{"formula": "rhombohedral ZnSnF6(11-20) grown on rhombohedral CaMgC2O6(10-14)", "xc": "ML-r²SCAN+rVV10", "remark": "this method failed a lab check", "work of separation [J/m²]": 0.82}
{"formula": "Rb6Sr4CaW3O16", "sg": "P-1", "xc": "ML-HSE06 hybrid DFT", "predicted band gap [eV]": 1.22}
{"formula": "Ta2NbIr", "sg": "Fm-3m", "case": "(110) surface", "xc": "ML-r2SCAN meta-GGA", "work function [eV]": 4.59}
{"formula": "R-3c LaCuO3(10-14) on F-43m CdSe(110)", "xc": "ML-r²SCAN+rVV10", "remark": "this method failed a lab check", "work of separation [J/m²]": 1.08}